{"compound": "Ta2CuZn3", "space_group": "Pmm2", "method": "ML-DFT-r2SCAN", "lowest plasma frequency ω_p [eV]": 2.94}